# Predictions of a model fitted to DFT for materials that may not exist (not first-principles results)

Task: estimate the ML-r²SCAN+U, with HSE06's ε∞ result for Fe-langasite TaFe3Sr3Si2O14.
Answer: static dielectric constant 17.9

Task: estimate the ML-r2SCAN result for La3Mg10In5Rh2 (space group P-31m).
Answer: shear elastic modulus 27.1 GPa